Estimates, from a fitted model

Columns: ML-estimated elastic constant C11 [GPa]; ML-estimated melting point [K]; ML-estimated bulk modulus [GPa]; ML-estimated linear thermal expansion coefficient [10⁻⁶ K⁻¹]; ML-estimated volume per atom [Å^3]
KMgCl3 (potassium magnesium chloride) | 55 831 29.3 29 24.2
Mg0.99Mn0.01O2H2 | 159 1013 40.8 14 8.19
IrS0.04O1.96 | 365 1783 292 4.8 10.65
Cu0.59Au0.41 | 187 1186 156 16 14.03
Ga12Ru4Ce | 196 1357 116 12 16.71
Sr3MnSb2O9 | 210 1846 136 10 13.22
Mg3Ga2Si3O12 | 279 1888 163 7.1 9.68
HfRu2 | 328 2343 243 8 16.01
AlNbTi | 200 1870 133 9 17.00
SrSe2 | 76 1363 47.0 17 28.1
VLuS4 | 96 1440 54 10 21.6
RuSiO4 | 355 1505 158 5.6 10.44
Y0.06La0.94 | 43.0 1163 28.1 7.2 37.1
Li2Zn6Ge5O17 | 129 1476 96 5.7 12.43
GaNaS2 | 77 1167 36.0 16 22.3
FeTlF3 | 119 1093 73 17 14.77
Sc2ZnHg2Se6 | 77 1281 48.0 9 24.9
Mn2O (space group Pn-3m, #224) | 180 1633 117 15 11.76
KNbH2O4 | 83 915 39.1 22 12.73